Estimates, from a fitted model

Table. ML-estimated band gap [electron-volts].
MgSi0.15Ag2Sn0.85S4 | 2.31
Sb2FeO6 | 1.27
Nb2Tl3Cu0.99Ag0.01Se12 | 0.83
Na2FeCuS3 (No. 14) | 1.04
Sn0.51TePb0.49 | 0.06
PrNd2ZnPO4 | 2.18
Tb(GaS2)3 | 2.73
AgAl(PSe3)2 | 2.15
Ca6LaZn6As9 | 0.85
Fe(BiO2)2 | 1.64
K3InAs2 | 0.95
TlSeSnTe | 0.50
Ba4Cd11Ag3As3S24 | 2.19
Pb0.69Sn0.31Te | 0.12
Be0.2Zn0.8Se | 3.11
Li2Si3NiS8 | 2.39
Ge0.85Sn0.15 | 0.40
Sn0.9Hf0.1O2 | 4.08
Sr3In2Se7 | 2.13
AgLiP2O6 | 4.81
ZrVN3 | 1.49
Ca2GeSe4 | 2.08
BaLaAgTe3 | 1.66
NaCoSe2 | 0.87
HfZnNi2O5 | 3.30
Tl1.96Cu0.04Se | 0.56
In2B(PS4)3 | 3.16
K0.1Cs0.9Cl | 7.97
Ce3.92Y0.08Se3O4 | 1.63
Cl6H8O2Pt | 2.85
BaSrZnMoO6 | 2.72
CsSb0.6Al0.4S2 | 2.68